Neural-network predictions (not calculations)

ML-HSE06, on the structure from r2SCAN+U gives monoclinic Sr2CoScO5 (P21, #4) an electronic dielectric constant of 4.0.

ML-r2SCAN predicts that tetragonal HfZrGe2O8 (I-4m2, #119) has an electronic dielectric constant of 4.0.

ML-r2SCAN gives rhombohedral Sr6Sc2Cr2H3N7 (R-3m, #166) an electronic dielectric constant of 6.8.

ML-HSE06 gives rhombohedral RbAl3(SO4)2(OH)6 (R-3m, #166) an electronic dielectric constant of 2.4.

ML-HSE06 predicts that cubic Ag4(SeO4)Te (P213, #198) has an electronic dielectric constant of 5.9.

ML-r2SCAN predicts that monoclinic NaGaP (C2/m, #12) has a high-frequency dielectric constant ε∞ (r2SCAN) of 8.

ML-r2SCAN gives CdGeAsP (Cc) an electronic dielectric constant of 13.

ML-r2SCAN gives C10H9Mo2N3O8 (P-1) a high-frequency dielectric constant ε∞ (r2SCAN) of 3.4.